Machine-learning estimates, not calculations

We ran ML-estimated HSE06 on an arsenic-on-gallium antisite defect paired with an yttrium substitutional on gallium (As<sub>Ga</sub>–Y<sub>Ga</sub>) in cubic gallium monoarsenide (remark: shallow levels aren't counted) and found that its donor ionization energy (1+/0) is 0.6 eV. When In on Zr's site next to Ni on Zr's site in monoclinic ZrO2 [P21/c] is calculated with ML-estimated HSE06 (remark: shallow levels aren't counted), the donor ionization energy (1+/0) is 4.58 eV. We ran estimated HSE06 on C on O's site next to a vacancy of O in MgO [Fm-3m] (remark: shallow levels aren't counted) and found that its (1-/2-) thermodynamic transition level below the conduction band edge is 1.75 eV. When a calcium substitutional on scandium paired with a missing oxygen atom (Ca<sub>Sc</sub>–v<sub>O</sub>) in cubic scandium(III) oxide is calculated with ML-HSE06 (remark: shallow levels aren't counted), the (0/1-) thermodynamic transition level below the conduction band edge is 1.04 eV.